Predictions of a model fitted to DFT for possibly hypothetical materials (not first-principles results)

monoclinic C14H14ClN3O2 (P2_1) | ML-r²SCAN+rVV10 | bulk modulus B 12.9 GPa
MgHfV2O6 (P1) | ML-r²SCAN+U | bulk modulus B 189 GPa
monoclinic Nb3Si5Sb (C2) | ML-r²SCAN+rVV10 | bulk modulus B 172 GPa
hexagonal BaZrTe3 (P6_3/mmc) | ML-r²SCAN+rVV10 | bulk modulus B 36.3 GPa
orthorhombic LaRh5P2 (Immm) | ML-r²SCAN | bulk modulus B 188 GPa
tetragonal Ca3SiO5 (P4/nmm) | ML-r²SCAN | bulk modulus B 106 GPa
Mg2VO4 (P4122) | ML-r²SCAN | bulk modulus B 164 GPa
tetragonal Y2MgZn7 (P-4m2) | ML-r²SCAN | bulk modulus B 77 GPa
cubic H3TaSe4 (I-43m) | ML-r²SCAN | bulk modulus B 12.0 GPa
monoclinic KAgPoCdS4 (Pc) | ML-r²SCAN | bulk modulus B 30.0 GPa
triclinic La2ZnWO6 (P-1) | ML-r²SCAN+U | bulk modulus B 153 GPa
Co6Ti20WC26 (Imm2) | ML-r²SCAN | bulk modulus B 262 GPa